Machine-learning estimates, not calculations

surrogate HSE06 gives Te on the O sublattice as a nearest neighbour of substitutional Na on the Sn site in rutile SnO2 (remark: shallow levels aren't counted) a transition level above valence band (-1/-3) of 2.66 eV.
surrogate HSE06 gives F on Si's site next to Mg on C's site in 4H-SiC a binding energy (positive if they attract) (F_Si(0) + Mg_C(-2) → F_Si–Mg_C(-2)) of 3.5 eV.
surrogate HSE06 gives the nearest-neighbour configuration of W at a site normally held by Hf and the Na-on-Hf substitution in monoclinic HfO2 a binding energy (positive if they attract) (Na_Hf(-3) + W_Hf(-1) → Na_Hf–W_Hf(-4)) of -0.59 eV.
estimated HSE06 gives P on Si's site next to interstitial H in diamond cubic Si (Fd-3m) an association energy for P_Si(+1) + H_i(-1) → P_Si–H_i(0) of 0.95 eV.
estimated HSE06 gives a complex of substitutional As on the Ga sublattice and a Cr interstitial in zinc-blende GaAs a fixed-charge binding energy for As_Ga(0) + Cr_i(+1) → As_Ga–Cr_i(+1) of 0.82 eV.
ML-predicted HSE06 predicts that interstitial Ta diffusion in AlAs (F-43m) (zinc-blende, charge +3) has a diffusion barrier of 1.9 eV.
surrogate HSE06 gives the 1NN complex of Be occupying one Ga site with As at a site normally held by Ga in β-Ga2O3 a binding energy associated with As_Ga(0) + Be_Ga(-1) → As_Ga–Be_Ga(-1) of 0.14 eV.
surrogate r2SCAN gives Br in interstitial configuration, q = +1 in La2O3 (hexagonal) a migration energy of 1.12 eV.